Values estimated by a neural network:

| Formula | Space group | System | Method | Remark | Result |
|---|---|---|---|---|---|
| Ag2CuSbO4 | #121 | (102) slab | ML-r2SCAN | - | surface energy per unit area 0.44 J/m2 |
| MnGa2Br6F2 | #12 | - | ML-HSE06 | - | predicted bandgap 4.19 eV |
| cadmium germanium arsenide | #122 | promethium at the cadmium position, in the growth regime where the defect forms most readily | ML-r²SCAN+rVV10 with HSE06 band edges | further charges may be stable | formation energy with the Fermi level at midgap 1.86 eV |
| Sm contact on Ga2AsSb(001) | - | - | ML-r2SCAN | - | areal energy density of the interface -3.42 J/m2 |
| SnGe7Te8 | R3m | Ge and Sn on each other's sites, charge: 0 | ML-r²SCAN+rVV10 | - | ΔE for site exchange of a nearby atom pair -0.08 eV |
| amorphous La37Al36Si18Ta9 oxide | - | - | ML-r2SCAN | a learned potential made the glass | predicted electronic gap counting tail states 4.30 eV |
| magnesium thioaluminate | #166 | - | ML-r2SCAN | - | direction-averaged coefficient of linear thermal expansion (CLTE) at 300 K 8.9 ×10⁻⁶ K⁻¹ |
| Y2Sc4Al4Si9O33 | #148 | - | ML-r2SCAN | - | compression modulus 182 GPa |
| intermetallic Ca3Mg2Ag3 | #193 | - | ML-r2SCAN | - | free-carrier plasma frequency 3.77 eV |
| Fd-3m Ge(111) on F-43m BeSe(110) | - | - | ML-r²SCAN+rVV10 with HSE06 band edges | - | ΔEv (film relative to the substrate) 1.83 eV |
| Te7As4Pd7Pb14S30 | #9 | lanthanum at the lead position | ML-r²SCAN+rVV10 with HSE06 band edges | further charges may be stable | ε(1+/0) − Ev 1.32 eV |
| iodine in aluminum at 400 K | - | - | ML-r2SCAN | - | free energy of grain boundary segregation -1.81 eV |